HfOs on diamond(001) / ML-r²SCAN with HSE06 band edges (remark: this method failed a lab check) / Schottky barrier Φ_n: 4.32 eV
TiRu/GaN(10-10) contact / ML-r²SCAN with HSE06 band edges (remark: this method failed a lab check) / Schottky barrier Φ_n: 0.64 eV
Pd2As/AlGaN2(0001) contact / ML-r²SCAN with HSE06 band edges (remark: this method failed a lab check) / Schottky barrier Φ_n: 1.77 eV
CoGa3/AlGaSb2(001) contact / ML-r²SCAN with HSE06 band edges (remark: this method failed a lab check) / Schottky barrier Φ_n: 0.49 eV